Properties predicted by machine learning for known or invented materials (not simulated directly)

Compound  Symmetry  Case  Functional  Remark  Result
amorphous Si71Al19Na10 oxide  -  -  ML-r²SCAN  a learned potential made the glass  dielectric constant κ (static) 4.76
P4/nmm WO3(001) on I41/amd TiO2(101), fit 3  -  -  ML-r²SCAN+rVV10 with HSE06 band edges  -  Ev(WO3) - Ev(TiO2) -0.47 eV
fcc Al(110)/cubic CdTe(111)B interface, fit 2  -  -  ML-r²SCAN+rVV10 with HSE06 band edges  this method failed a lab check  electron Schottky barrier 0.35 eV
amorphous Si65Sc24Sr11 oxide  -  -  ML-HSE06  a learned potential made the glass  predicted band gap (tail states included) 5.66 eV
Al2VO4(PO4)  C2  -  ML-r²SCAN  -  high-frequency dielectric constant ε∞ (r2SCAN) 2.43
iron cobalt tin boride (Fe2Co6Sn2B)  P6_3/mmc  -  ML-r²SCAN  -  shear modulus 57 GPa
Ru(0001) in contact with CaWO4(112) (scheelite type)  -  -  ML-r²SCAN+rVV10 with HSE06 band edges  -  electron Schottky barrier 1.45 eV
cesium nickel phosphide (CsNi2P2)  C2/m  (11-1) surface plane  ML-r²SCAN  -  work function Φ 3.18 eV
intermetallic Al5Ga5Sn14  I4mm  -  ML-r²SCAN  -  shear modulus 17.0 GPa
K(110) on V2C(110) (ζ-Fe2N structure)  -  -  ML-r²SCAN+rVV10  this method failed a lab check  W_sep 1.06 J/m²
Sr2Sc2BPO9  P-1  -  ML-r²SCAN  -  hole effective mass mp* 7.1 mₑ
intermetallic Ca2In  P6_3/mmc  -  ML-r²SCAN  -  bare plasma frequency ωpl 2.80 eV